formula	symmetry	functional	result
Y3In4GaGe	Pmmm	ML-DFT-r2SCAN	C11 102 GPa
SrBiO(PO₄)	P1̄	ML-DFT-r2SCAN	predicted dE_g^dir/d ln V -0.92 eV